Estimates for ideal, clean interfaces

formula, method, remark, work of separation [J/m²]
Cmcm Y3Ge4(001) on Pbam Y4C5(100), ML-predicted r2SCAN+rVV10, -, 1.3
Pnnm Bi2O2S(110) on P4mm BaTiO3(100), ML-predicted r2SCAN+rVV10, -, 1.1
orthorhombic Cu2SnTe3(010)/tetragonal CuAl2(110) interface, ML-predicted r2SCAN+rVV10, -, 1
B2 TiTc(110)/hexagonal Sr(10-11) interface, ML-predicted r2SCAN+rVV10, -, 1.8
tetragonal Ti4O5(101)/tetragonal TiGa3(101) interface, ML-predicted r2SCAN+rVV10, -, 3
hexagonal VB2(10-12)/trigonal BaSb2O6(11-20) interface, ML-predicted r2SCAN+rVV10, this method failed a lab check: work of separation, 3.3
tetragonal Y2BiO2(101)/trigonal HfTe2(0001) interface, ML-predicted r2SCAN+rVV10, -, 0.7
monoclinic NbTe2(10-1)/rhombohedral BaTiF6(10-10) interface, ML-predicted r2SCAN+rVV10, this method failed a lab check: work of separation, 0.2